Machine-learning estimates, not calculations

crystal	method	remark	work of separation [J/m²]
Fm-3m CeO2(111) on I-42d SiO2(110)	ML-r2SCAN+rVV10	-	2.08
Ta₂B (101) on a FeSe₂ (010) substrate	ML-r2SCAN+rVV10	this method failed a lab check: work of separation	3